Machine-learning estimates, not calculations

monoclinic Ga2O3, Ga interstitial complexed with Ta substituting for Ga by estimated HSE06 => binding energy Eb for Ta_Ga[0] + Ga_i[+1] -> (Ta_Ga–Ga_i)[+1] (positive if bound) 0.69 eV